Machine-learning estimates for materials that may not exist.

Li<sub>4</sub>RhSbO<sub>6</sub> [No. 5]
functional: ML-r2SCAN+U
hole mass: 5.3 m_e

Ba<sub>2</sub>Mg(OH)<sub>6</sub> [No. 14]
functional: ML-r2SCAN meta-GGA
hole mass: 6.3 m_e

Rb<sub>2</sub>Ti<sub>2</sub>O<sub>3</sub>Se<sub>2</sub> [No. 12]
functional: ML-r2SCAN meta-GGA
hole mass: 1.40 m_e

Rb2GeO2F4 [C2/m]
functional: ML-r2SCAN meta-GGA
hole mass: 15.9 m_e

LuAl<sub>3</sub>Te<sub>6</sub> [No. 163]
functional: ML-r2SCAN+rVV10
hole mass: 0.98 m_e

MnHf<sub>3</sub>S<sub>8</sub> [No. 166]
functional: ML-r2SCAN+rVV10
hole mass: 0.81 m_e

Ca<sub>2</sub>(AuO<sub>4</sub>)F [No. 15]
functional: ML-r2SCAN meta-GGA
hole mass: 3.3 m_e

PdGa<sub>2</sub>O<sub>5</sub> [No. 12]
functional: ML-r2SCAN+rVV10
hole mass: 3.21 m_e

LiSbTeO<sub>6</sub> [No. 163]
functional: ML-r2SCAN meta-GGA
hole mass: 4.7 m_e

LaInGeS<sub>4</sub> [No. 4]
functional: ML-r2SCAN+rVV10
hole mass: 0.82 m_e

Rb<sub>2</sub>Pt(CN)<sub>4</sub>Br<sub>2</sub> [No. 14]
functional: ML-r2SCAN meta-GGA
hole mass: 3.4 m_e

(H3O)4HfRuF12 [P-1]
functional: ML-r2SCAN+rVV10
hole mass: 37 m_e

C9H4N3OSTl [P21/c]
functional: ML-r2SCAN+rVV10
hole mass: 4.5 m_e

KMg<sub>3</sub>AlSi<sub>3</sub>O<sub>10</sub>(OH)<sub>2</sub> [No. 1]
functional: ML-r2SCAN meta-GGA
hole mass: 8.9 m_e

C<sub>3</sub>H<sub>6</sub>IN<sub>3</sub>S<sub>2</sub> [No. 15]
functional: ML-r2SCAN+rVV10
hole mass: 5.2 m_e

FeSeS [No. 31]
functional: ML-r2SCAN meta-GGA
hole mass: 0.99 m_e

C<sub>2</sub>H<sub>7</sub>CuNO<sub>6</sub>P<sub>2</sub> [No. 14]
functional: ML-r2SCAN+rVV10
hole mass: 12.8 m_e

Ra<sub>2</sub>Sr<sub>2</sub>As<sub>2</sub>O [No. 216]
functional: ML-r2SCAN+rVV10
hole mass: 0.70 m_e

C13H18Bi8 [P-1]
functional: ML-r2SCAN+rVV10
hole mass: 0.92 m_e

SrPt(PO<sub>4</sub>)<sub>2</sub> [No. 12]
functional: ML-r2SCAN meta-GGA
hole mass: 2.96 m_e

NaLi6NbO6 [R-3m]
functional: ML-r2SCAN meta-GGA
hole mass: 1.87 m_e

C9H13NO5 [P-1]
functional: ML-r2SCAN+U
hole mass: 9.6 m_e

NaPtIO6 [P312]
functional: ML-r2SCAN meta-GGA
hole mass: 5.9 m_e

AgF2 [Cmce]
functional: ML-r2SCAN meta-GGA
hole mass: 2.87 m_e

Al<sub>26</sub>BP<sub>27</sub> [No. 216]
functional: ML-HSE06 with spin-orbit coupling where it matters, averaged at 300 K, over all directions
mean hole mass in HSE06: 0.75 mₑ

Y<sub>3</sub>ScO<sub>6</sub> [No. 36]
functional: ML-r2SCAN meta-GGA
hole mass: 2.46 m_e

RbIrH<sub>2</sub> [No. 70]
functional: ML-r2SCAN meta-GGA
hole mass: 1.07 m_e

K<sub>4</sub>HCl<sub>2</sub>F [No. 10]
functional: ML-r2SCAN+rVV10
hole mass: 9.3 m_e

Sc<sub>7</sub>W<sub>3</sub>O<sub>20</sub> [No. 13]
functional: ML-r2SCAN+U
hole mass: 7.0 m_e

Fr<sub>2</sub>PaPb<sub>2</sub>CF<sub>11</sub> [No. 74]
functional: ML-r2SCAN meta-GGA
hole mass: 2.66 m_e

FeGa<sub>3</sub>O<sub>6</sub> [No. 2]
functional: ML-r2SCAN meta-GGA
hole mass: 6.9 m_e

PbS2 [Pa-3]
functional: ML-r2SCAN+rVV10
hole mass: 0.294 m_e